Estimates, from a fitted model

ML-estimated band gap [electronvolts]:
La0.94Pr0.06Cl3 is 6.78
Tl0.99K0.01Cl is 3.35
Cd₄Ti₂Cl₃ is 1.15
KMg₂InCl₂O₃ is 5.09
SrCaGeS₄ (P2₁/m) is 3.29
CsK₆B₂O₆F is 4.78
Na₂Cd₃Sn₂Se₈ is 2.00
La₀.₉W₀.₁B₇IO₁₅ is 4.02
ZnGd₂O₄ is 4.64
AlFeO₂ is 2.62
K₂Mg₅Ge₃ is 0.73
Rb₄Li₂CdO₄ is 3.01
Ag₂GeTeS₂ (Cmc2₁) is 1.32
BiAs₃O₆ is 3.24
K₂Li₄Co₃TeO₈ is 2.42
Al₀.₃₅Y₀.₆₅N is 3.10